These calculated values have been blurred a little, so none is exact

Compound & Symmetry & System & Method & Remark & Result \\
\hline
monoclinic ZrO2 & - & one Ta atom in place of a host Zr atom and the Ga_Zr substitutional defect side by side & approximate HSE06 & the host may rearrange around Ga_Zr–Ta_Zr(+2) & +2/+1 level, VBM-referenced -0.36 eV \\
monoclinic HfO2 & - & In_Hf substitution next to Mg substituting for Hf & approximate HSE06 & the host may rearrange around In_Hf–Mg_Hf(+1); the host may rearrange around In_Hf–Mg_Hf(0) & (+1/0) level measured from the valence band maximum 0.78 eV \\
alpha-Al2O3 & R-3c & Hf on the Al sublattice paired with substitutional Si on the Al site at nearest-neighbour distance & approximate HSE06 & - & binding energy (positive if they attract) (Hf_Al(+1) + Si_Al(-1) → Hf_Al–Si_Al(0)) 3.07 eV \\